Crystal; Space group; Method; Result
ordered BaNaSb0.5As0.5; P-62m, #189; ML-HSE06; optical permittivity ε_opt 7.91
Tl2Ag2GeTe4; Pmmm; ML-r2SCAN; ε∞ (r2SCAN) 13.5
RbGaH3; P2_1/c, #14; ML-r2SCAN; ε∞ (r2SCAN) 2.94
NaGaGeO4; Pna2_1, #33; ML-HSE06; optical permittivity ε_opt 2.62
ZnGa2Bi2O7; R32, #155; ML-HSE06; optical permittivity ε_opt 3.70
MgZrN2; R-3m, #166; ML-r2SCAN; optical permittivity ε_opt 7.61
Cs2O(SeO3)2; Pba2, #32; ML-HSE06; optical permittivity ε_opt 2.42
ordered Tl2As3Se0.5S3.5; Pmmm, #47; ML-HSE06; optical permittivity ε_opt 7.23
Pb2FeTaO6 (lead iron tantalate); R3, #146; ML-PBEsol+U; optical permittivity ε_opt 7.31
perovskite YVO3; Pnma, #62; ML-PBEsol+U; optical permittivity ε_opt 5.78
Cd10Zn10W6ON24Te; P3; ML-r2SCAN; ε∞ (r2SCAN) 6.56
SrMgTi2MoWO12; P-3m1, #164; ML-r2SCAN; ε∞ (r2SCAN) 4.63